Predictions of a model fitted to DFT for possibly hypothetical materials.

At the ML-r2SCAN+rVV10 with HSE06 band edges level, the Pt<sub>3</sub>Sn(111)/MoTe<sub>2</sub> monolayer contact (remark: this method failed a lab check) shows an electron barrier height of 0.7 eV. At the ML-r2SCAN+rVV10 with HSE06 band edges level, the Rh(111)/WSi<sub>2</sub>N<sub>4</sub> monolayer contact (remark: this method failed a lab check) shows an electron barrier height of 1.4 eV. At the ML-r2SCAN+rVV10 with HSE06 band edges level, the Rh(110)/GeSe monolayer contact (remark: this method failed a lab check) shows an electron barrier height of 0.9 eV. According to ML-r2SCAN+rVV10 with HSE06 band edges, the TiSe<sub>2</sub>/PtS<sub>2</sub> monolayer contact (remark: this method failed a lab check) has an electron barrier height of 1.2 eV. According to ML-r2SCAN+rVV10 with HSE06 band edges, monolayer GaS on Mo(110) (remark: this method failed a lab check) has an electron barrier height of 0.8 eV. According to ML-r2SCAN+rVV10 with HSE06 band edges, the W(110)/PbI<sub>2</sub> monolayer contact (remark: this method failed a lab check) has an electron barrier height of 1.1 eV. According to ML-r2SCAN+rVV10 with HSE06 band edges, the graphite/InSe monolayer contact (remark: this method failed a lab check) has an electron barrier height of 0.4 eV. At the ML-r2SCAN+rVV10 with HSE06 band edges level, the NiTe<sub>2</sub>/PdSe<sub>2</sub> monolayer contact (remark: this method failed a lab check) shows an electron barrier height of 0.9 eV. According to ML-r2SCAN+rVV10 with HSE06 band edges, the Ti<sub>2</sub>CCl<sub>2</sub>/BiOBr monolayer contact (remark: this method failed a lab check) has an electron barrier height of -0.1 eV. According to ML-r2SCAN+rVV10 with HSE06 band edges, the RhTe<sub>2</sub>/SnSe monolayer contact (remark: this method failed a lab check) has an electron barrier height of 1.3 eV. At the ML-r2SCAN+rVV10 with HSE06 band edges level, the CoSi<sub>2</sub>(111)/HfS<sub>2</sub> monolayer contact (remark: this method failed a lab check) shows an electron barrier height of 0.4 eV. At the ML-r2SCAN+rVV10 with HSE06 band edges level, the ZrC(100)/HfS<sub>2</sub> monolayer contact (remark: this method failed a lab check) shows an electron barrier height of 0.2 eV.